formula, space group, case, method, ionization potential [eV]
rhombohedral cadmium zirconate, R-3, (0001) surface plane, ML-r2SCAN meta-GGA, 6.1
trigonal AlZrSbO6, P-31c, (10-12) surface plane, ML-r2SCAN+U, 7.1
cubic silver tantalate, F-43m, (110) surface plane, ML-r2SCAN meta-GGA, 6.4
orthorhombic Fr2KH3, Immm, (105) surface plane, ML-r2SCAN meta-GGA, 3.2
monoclinic SrWN3, C2/m, (001) surface plane, ML-r2SCAN meta-GGA, 2.9
In3AlN4, Cm, (001) surface, ML-DFT (PBEsol), 5.0
rhombohedral barium titanium borate, R-3, (10-14) surface plane, ML-r2SCAN meta-GGA, 6.2
Ag3Li5O4, C2/m, (10-1) surface, ML-r2SCAN+U, 4.5
CsBiS2, P21/c, (100) surface, ML-r2SCAN meta-GGA, 4.5
NaNiVO4, Imma, (001) surface, ML-r2SCAN meta-GGA, 6.2
trigonal Fe2HfO4F2, P-3m1, (0001) surface plane, ML-r2SCAN+rVV10, 8.0
monoclinic CuGaAl2SiN5, P2_1, (10-3) surface plane, ML-r2SCAN meta-GGA, 5.1
monoclinic Zn24PaV15O64, Cm, (010) surface plane, ML-r2SCAN meta-GGA, 7.1
trigonal Rb2BaGe2UO9, P-3m1, (10-10) surface plane, ML-r2SCAN meta-GGA, 5.3
CsTlZnCl4, P21/m, (10-1) surface, ML-r2SCAN+rVV10, 6.5
trigonal TlSc2PS2, P-3m1, (01-12) surface plane, ML-r2SCAN+rVV10, 4.5